Approximate values from a learned model for possibly hypothetical materials (not first-principles results):

At the ML-r2SCAN+rVV10 with HSE06 band edges level, a C interstitial in ThNBr (P4/nmm) (in the growth environment that most promotes this defect) (remark: further charges may be stable) shows a formation energy with Fermi level in mid gap of 4.09 eV.

At the ML-HSE level, Y7Nd12As2N21 (P2_1) shows an electronic permittivity of 7.66.

At the ML-r²SCAN level, the TaTlO4 (001) surface (P2/c) (from the bulk band edges) shows an ionization energy of 7.31 eV.

According to ML-r²SCAN, the (101) surface of Li3Be2(AsO4)F4 (P-4) has a surface energy of 0.65 J/m2.

At the ML-r²SCAN level, Sc2Pd5B4 (Fmmm) shows a plasma frequency of 3.16 eV.

According to ML-r²SCAN, the Hf12O23 (1-11) surface (P1) has a surface energy of 1.31 J/m2.

According to ML-HSE06 with spin–orbit coupling, In0.0625Al0.9375N/In0.1875Al0.375Ga0.4375N on Al0.0625Ga0.9375N(0001) (remark: this method failed a lab check) has an electron barrier from the first layer into the second of -1.12 eV.

According to ML-r²SCAN, B27As25N2 (P1) has a static permittivity of 10.2.

At the ML-HSE level, Cu3Mn2SbP6O24 (P1) shows a predicted band gap of 0.93 eV.

At the ML-r²SCAN level, OsCrRbSe6 (P312) shows a hole mass of 1.95 m_e.

According to ML-r²SCAN, the Sr4N2Se (170) surface (Cmcm) (from the bulk band edges) has an ionization energy of 2.54 eV.

At the ML-r²SCAN level, Al2Pt2La (P4/nmm) shows a plasma frequency of 4.24 eV.

According to ML-HSE06 with spin–orbit coupling, the In0.4375Al0.4375Ga0.125As0.25P0.75/GaAs1−xSbx (x = 0.625) heterojunction on a (001) InP substrate (remark: this method failed a lab check) has a hole barrier from the first layer into the second of -0.92 eV.

At the ML-r²SCAN level, SiO2/HfO2 (amorphous, oxide dipole layer with Lu/Mg = 75/25) (remark: a learned potential made the glass; this method failed a lab check; the HfO2 is largely crystalline) shows a threshold shift of -0.264 V.

According to ML-SCAN, SnCO4 (I4_1md) has a predicted band gap of 2.58 eV.

At the ML-r2SCAN+rVV10 with HSE06 band edges level, Bi(0001) on BaO-ended BaZrO3(001) (cubic perovskite structure) shows an electron barrier of 2.84 eV.

At the ML-GGA-PBEsol level, Fe3Ge (P4_2mc) shows a phonon-limited resistivity at 300 K of 27.6 μΩ cm.

According to ML-r²SCAN, Mg3S4 (P-3m1) has an energy of formation of -1.33 eV/atom.

At the ML-DD-RSH-CAM level, Li at the Hg position in Hg2SrO2Br2 (P2_1/c) (remark: further charges may be stable) shows a transition level above valence band (0/-1) of 1.90 eV.

According to ML-RPBE, the PdRh2Y5 (001) surface (Immm) has an adsorption energy of O by RPBE of -2.82 eV.

According to an ML model of the study of adsorption in HSE06 (starting from r2SCAN's structures), the (11-1) surface of PtRhSe4 (P2/m) has an adsorption energy of H by HSE06 of -0.31 eV.

At the ML-HSE level, interstitial Sc in RbScS2 (R-3m) (remark: further charges may be stable) shows a transition level above valence band (+1/0) of 2.64 eV.

According to ML-r2SCANh, ZrBi2CaS6 (Fdd2) has a static permittivity of 40.0.

At the ML-r2SCAN+rVV10 level, Zr–Te–O glass (17.7 at.% Zr, 15.7 at.% Te and 66.7 at.% O) (remark: a learned potential made the glass) shows a density of 5.30 g/cm³.

At the ML-r²SCAN level, NiW on amorphous HfO2 (remark: a learned potential made the glass) shows a unrelaxed work of separation of 2.43 J/m².

At the ML-r²SCAN level, Bi12Ag5In8 (I4/m) shows a shear modulus of 9.0 GPa.

According to ML-HSE, a Te antisite on the Ag site in HfAg3TlTe4 (P-43m) (remark: further charges may be stable) has a transition level above valence band (+1/0) of 0.75 eV.

At the ML-r2SCAN+rVV10 on a learned potential's paths level, migration of the Se vacancy in Sb2Se3 (Pnma) (ion charge: -2, path: the easiest) shows a migration barrier of 0.62 eV.

At the ML-r2SCAN+rVV10 with HSE06 band edges level, the tetragonal AlGaAs2(100) [zincblende (110)]/orthorhombic PbBr2(001) interface shows a valence offset (film less substrate) of 2.22 eV.

At the ML-RPBE level, the Al2AuMg (011) surface (Cmcm) shows an adsorption energy of O by RPBE of -1.61 eV.

At the ML-r2SCAN+rVV10 with HSE06 band edges level, a Sb(0001) coating on Na2O(111) (antifluorite type) shows an electron barrier of 2.65 eV.

At the ML-r²SCAN level, Ca2SiO4 (Fd-3m) shows a predicted band gap of 3.58 eV.